Values estimated by a neural network for known or invented materials (not simulated directly)

* Re2Cu3O10 in No. 166, (01-18) surface plane, from the bulk band edges: ML-DFT-r2SCAN ionisation energy 7.16 eV
* MnTiP2O8 in No. 146, (01-12) surface plane, from the bulk band edges: ML-r²SCAN+U ionisation energy 7.19 eV
* BaTeO3 in No. 161, (11-20) surface plane, from the bulk band edges: ML-r²SCAN+U ionisation energy 5.53 eV
* GeP2 in No. 15, (110) surface plane, from the bulk band edges: ML-DFT-r2SCAN ionisation energy 5.23 eV
* Sn2As2S6 in No. 14, (013) surface plane, from the bulk band edges: ML-DFT-r2SCAN ionisation energy 5.56 eV
* AgBaSF in No. 129, (001) surface plane, from the bulk band edges: ML-DFT-r2SCAN ionisation energy 5.18 eV
* InBiO3 in No. 148, (10-14) surface plane, from the bulk band edges: ML-DFT-HSE06 ionisation energy 6.57 eV
* Ti6RaO13 in No. 2, (001) surface plane, from the bulk band edges: ML-DFT-HSE06 ionisation energy 7.87 eV
* Ac6Se4O17 in No. 13, (001) surface plane, from the bulk band edges: ML-DFT-r2SCAN ionisation energy 5.38 eV
* Al3InP4 in No. 215, (100) surface plane, from the bulk band edges: ML-DFT-r2SCAN ionisation energy 5.60 eV
* AuS in I4/mcm, (301) surface, from the bulk band edges: ML-DFT-HSE06 ionisation energy 6.01 eV
* Ta6Mg4N12Se in No. 217, (110) surface plane, from the bulk band edges: ML-DFT-HSE06 ionisation energy 6.11 eV
* HfRbF5 in No. 71, (114) surface plane, from the bulk band edges: ML-DFT-r2SCAN ionisation energy 9.36 eV
* In4Te3 in No. 58, (101) surface plane, from the bulk band edges: ML-r²SCAN+rVV10 ionisation energy 4.56 eV
* La2TiO5 in Pnma, (112) surface, from the bulk band edges: ML-DFT-HSE06 ionisation energy 6.70 eV
* V2CoNa2O7 in No. 113, (110) surface plane, from the bulk band edges: ML-r²SCAN+U ionisation energy 5.94 eV
* HgRb2Cl4 in No. 139, (101) surface plane, from the bulk band edges: ML-DFT-HSE06 ionisation energy 6.51 eV
* MgCdS2 in P-4m2, (001) surface, from the bulk band edges: ML-DFT-HSE06 ionisation energy 6.53 eV
* AlNbFe2 in No. 225, (100) surface plane, from the bulk band edges: ML-DFT-r2SCAN ionisation energy 4.10 eV
* BaZrAl2O6 in No. 167, (0001) surface plane, from the bulk band edges: ML-DFT-HSE06 ionisation energy 5.08 eV
* BaO in P63/mmc, (0001) surface, from the bulk band edges: ML-DFT-HSE06 ionisation energy 3.74 eV
* MgLaB3O7 in No. 67, (118) surface plane, from the bulk band edges: ML-DFT-r2SCAN ionisation energy 7.17 eV
* NiRb2O2 in No. 139, (101) surface plane, from the bulk band edges: ML-r²SCAN+U ionisation energy 3.58 eV
* BeZnC2S2O10 in C2/c, (11-1) surface, from the bulk band edges: ML-DFT-HSE06 ionisation energy 9.32 eV
* ULi2O4 in No. 55, (010) surface plane, from the bulk band edges: ML-DFT-r2SCAN ionisation energy 6.27 eV
* ZnCa5O6 in No. 12, (010) surface plane, from the bulk band edges: ML-DFT-r2SCAN ionisation energy 4.41 eV
* MoAgNaO4 in No. 2, (001) surface plane, from the bulk band edges: ML-DFT-r2SCAN ionisation energy 6.31 eV
* PdBaS3 in No. 62, (001) surface plane, from the bulk band edges: ML-DFT-HSE06 ionisation energy 5.09 eV
* Mg3Ag6Sn3As2O15 in Pmmm, (001) surface, from the bulk band edges: ML-DFT-r2SCAN ionisation energy 4.67 eV
* MoLuO4 in No. 15, (010) surface plane, from the bulk band edges: ML-r²SCAN+U ionisation energy 5.95 eV
* NaYPO4F in No. 12, (001) surface plane, from the bulk band edges: ML-DFT-r2SCAN ionisation energy 6.91 eV
* Ni5O4Cl2 in Ibam, (010) surface, from the bulk band edges: ML-DFT-HSE06 ionisation energy 7.06 eV